Neural-network predictions for known or invented materials (not calculations)

the junction between β-(AlxGa1−x)2O3 (x = 0.75) and β-Al1.25In0.25Ga0.5O3, pseudomorphic on β-AlGaO3(001) was studied in an ML model of a dielectric-dependent hybrid with spin–orbit coupling (remark: this method failed a lab check), where its conduction-band edge of β-Al1.25In0.25Ga0.5O3 above that of β-Al1.5Ga0.5O3 equals -0.73 eV.